1. CsMo2O6 [Cmmm]: ML-r2SCAN meta-GGA rigidity modulus 52 GPa
2. Sr₂Ni₃InCo₄ [P4̄m2]: ML-r2SCAN meta-GGA rigidity modulus 35.5 GPa
3. Sc₃Ti₂Hf₂AlB₈C₂ [P6̄m2]: ML-r2SCAN+rVV10 rigidity modulus 180 GPa
4. EuCd₇O₁₂ [Im3̄]: ML-r2SCAN+U rigidity modulus 37.7 GPa
5. AmTh₁₀CdO₈ [R3̄m]: ML-r2SCAN meta-GGA rigidity modulus 51 GPa
6. La5In3 [I4/mcm]: ML-r2SCAN meta-GGA rigidity modulus 15.8 GPa
7. Hf3Al2 [P4/mmm]: ML-r2SCAN meta-GGA rigidity modulus 66 GPa
8. Li₄CaBi₂ [R3̄m]: ML-r2SCAN meta-GGA rigidity modulus 24.7 GPa